Estimates, from a fitted model

ML-estimated band-gap energy [eV]:
Ag7PO6: 1.89
Lu2HgSe4: 1.27
BaCdP2S6.85Se0.15: 3.11
Li3Ta0.7Nb0.3O4 (C2/c): 4.48
Pr(GaO2)3: 4.34
Mg0.25Ba3Ta2Zn0.75O9: 4.32
CaMg1.2Zn0.8N2 (P-3m1): 2.60
Na3Sb0.92As0.08 (P63/mmc): 1.06
Sr2Se0.01Te0.99CdO6: 3.86
Cs1.98Rb0.02Ba3P4O14: 6.35
SnAg2SrS4: 1.59
Al3O9ScTe (P6_3): 5.17
Sr0.9Ba0.1H2: 3.70
HfS1.77Se0.23: 1.63
VNa5S4I2: 1.87
AgSbP2O6: 3.39
RbN2.2Ga0.8: 2.63
BaPO0.3S2.7: 4.24
Na2SiGa2S6: 3.64
CsSi5BO12: 7.75
Be0.3Cd0.7Te: 2.18
CsGe2N3: 3.21
CdSe0.02S0.98O5H2: 5.65
CdAs1.96Nb0.04O6: 4.15